compound, symmetry, theory, result
In2CaBa2P4, C2/m, ML-r2SCAN and r2SCAN+rVV10, electronic contribution to the dielectric constant 9.1
CoP4O12, P-1, ML-DFT-HSE06, electronic contribution to the dielectric constant 3.30
C13H12N4O, P21, ML-DFT-r2SCAN, r2SCAN electronic dielectric constant 3.01
NaMgBe2B2O6Cl, P-31c, ML-DFT-HSE06, electronic contribution to the dielectric constant 2.56
Zn3Ag6As4S12, R3, ML-DFT-HSE06, electronic contribution to the dielectric constant 6.45
W2Fe3TaO12, Pnnm, ML-DFT-HSE06, electronic contribution to the dielectric constant 5.75
Rh3InSr2O8, P-421m, "ML-HSE06, on the structure from r2SCANh", high-frequency dielectric constant (HSE06) 5.05
ZrAl4Cd2O10, Fm-3m, ML-DFT-r2SCAN, electronic contribution to the dielectric constant 3.64
ZnBeS2, Cm, ML-DFT-r2SCAN, electronic contribution to the dielectric constant 5.19
Sn5K5P2NaO4, P-1, ML-DFT-HSE06, electronic contribution to the dielectric constant 5.31
Na2CdPd2O6, Pmc21, ML-DFT-r2SCAN, r2SCAN electronic dielectric constant 6.65
LaPb2NaS4, I4/mmm, ML-DFT-r2SCAN, r2SCAN electronic dielectric constant 9.4
SnPt2O6, I-4, ML-DFT-r2SCAN, electronic contribution to the dielectric constant 6.44
Sr2Ge5N8, Pmn21, ML-DFT-r2SCAN, r2SCAN electronic dielectric constant 4.85
Ga2IrTa3O12, P21/c, ML-DFT-r2SCAN, electronic contribution to the dielectric constant 5.91
Mg2Ge3O8, C2/m, "ML-HSE06, on the structure from r2SCAN+U", electronic contribution to the dielectric constant 3.22
CaInAsSe, R3m, ML-DFT-r2SCAN, r2SCAN electronic dielectric constant 8.0
Sc2S3, Pnma, "ML-HSE06, on the structure from r2SCAN+rVV10", high-frequency dielectric constant (HSE06) 7.96
Sn2Mg4Ba2TeS9, Pmmn, ML-DFT-HSE06, electronic contribution to the dielectric constant 5.34
Nd4Sr3Ba3O12, I4/mmm, ML-DFT-r2SCAN, r2SCAN electronic dielectric constant 3.88
Sc2LiNaTe4, P-1, ML-r2SCAN and r2SCAN+rVV10, electronic contribution to the dielectric constant 8.5
SrMn2(P2O7)2, P-1, ML-r2SCAN+U and HSE06, electronic contribution to the dielectric constant 2.94
Sn2Cu2Si3P6, I-42m, ML-HSEsol, electronic contribution to the dielectric constant 14.2
RbInN4H8, P4/n, ML-DFT-HSE06, electronic contribution to the dielectric constant 2.73